Output of a DFT surrogate for possibly hypothetical materials:

ML-r²SCAN+rVV10 run on hexagonal TaSi2(10-10)/rhombohedral LiNbO3(11-20) interface (remark: this method failed a lab check) finished: work of separation = 1.94 J m⁻²
ML-r²SCAN+rVV10 run on glassy Ti0.75Sr0.25O1.75 (remark: a learned potential made the glass) finished: formation energy E_f = -3.38 eV per atom
ML-HSE06 with spin–orbit coupling run on InGaP (In content 25%)/AlP (substrate: Ge(110)) (remark: this method failed a lab check) finished: E_c(AlP) - E_c(In0.25Ga0.75P) = -0.38 eV
ML-r²SCAN+rVV10 with HSE06 band edges run on InNbS4 [I-4], Nb_In (remark: further charges may be stable) finished: trap level E_t − E_v (0/−) = 2.30 eV
ML-DFT (r2SCAN) run on ScLa3In8 [R3m] finished: predicted energy band gap = 0.00 eV
ML-r²SCAN with HSE06's shift run on glassy Si0.42Sb0.38Se0.2 (remark: a learned potential made the glass; this method failed a lab check) finished: predicted Tauc optical gap = 0.61 eV
ML-r²SCAN+rVV10 with HSE06 band edges run on bcc V(100) on top of orthorhombic Sr2Sn(100) (remark: this method failed a lab check) finished: n-SBH = -0.03 eV
ML-r²SCAN with HSE06 band edges run on Sr2BiV3O11 [P-1], interstitial Ni, in the growth that favours it most (remark: further charges may be stable) finished: formation energy for E_F in the middle of the band gap = 0.65 eV
ML-DFT (r2SCAN) run on (211)-oriented FeAl2B2 surface [P4/mbm] finished: work function Φ = 4.48 eV
ML-DFT (r2SCAN) run on crystalline Ru3Os on amorphous Al2O3 with 4.5 O/nm² between them (remark: a learned potential made the glass; this method failed a lab check) finished: effective work function = 5.48 eV
ML-DFT (r2SCAN) run on (110)-oriented Zr5ScTiC7 surface [P4/mmm] finished: E_surf = 1.64 J m⁻²
ML-DFT (r2SCAN) run on Mg3Bi6Pt6Rh [C2/m], (20-1) surface finished: E_surf = 0.65 J m⁻²
ML-r²SCAN+rVV10 run on hexagonal Mg(0001)/CsCl-type TmTl(110) interface, fit 2 (remark: this method failed a lab check) finished: work of separation = 1.44 J m⁻²
ML-r²SCAN with HSE06 band edges run on CuHg2InS4 [Pmn2_1], Ir_S, growth conditions giving the lowest defect formation energy (remark: further charges may be stable) finished: formation energy for E_F in the middle of the band gap = 3.24 eV
ML-DFT (r2SCAN) run on amorphous SiO2/HfO2 with an oxide layer of 75% La and 25% V (remark: a learned potential made the glass; this method failed a lab check; the HfO2 is largely crystalline) finished: threshold voltage shift = -0.502 V
an ML model of a dielectric-dependent hybrid with spin–orbit coupling run on NaSbO3/AgTa0.25Sb0.75O3 (substrate: KNbO3(001)) (remark: this method failed a lab check) finished: E_c(AgTa0.25Sb0.75O3) - E_c(NaSbO3) = 0.25 eV